Cs3Lu3U3In2Bi2Se19 (space group P-1) / ML-r2SCAN+rVV10 / electron effective mass: 9.6 m0
ScMgCF (space group P63mc) / ML-r2SCAN / electron effective mass: 0.69 m0
C13H19BrO3 (space group P2_1) / ML-r2SCAN+rVV10 / electron effective mass: 7.8 m0
Mg2AgGaSe5 (space group Cmc2_1) / ML-r2SCAN+rVV10 / electron effective mass: 0.42 m0
Rb7Li14LaO12 (space group P2/m) / ML-HSE06 with spin-orbit coupling where it matters, over all directions / electron effective mass: 0.54 m0
RhWSbO6 (space group P-31c) / ML-r2SCAN / electron effective mass: 1.09 m0
SrBi4Te7 (space group P-3m1) / ML-r2SCAN / electron effective mass: 0.238 m0
C10H6N2O4S2 (space group P21/c) / ML-r2SCAN+rVV10 / electron effective mass: 4.7 m0
PbHfO4 (space group P2/c) / ML-r2SCAN+rVV10 / electron effective mass: 0.50 m0
Li6MnAt2Cl6 (space group Pccn) / ML-r2SCAN+U+rVV10 / electron effective mass: 5.6 m0
Sr8LiPu3Bi4Se4 (space group P2/m), carriers: electrons / ML-HSE06 with spin-orbit coupling where it matters, over all directions / electron effective mass: 3.3 m0
K3DyAs2S8 (space group C2) / ML-r2SCAN+rVV10 / electron effective mass: 0.86 m0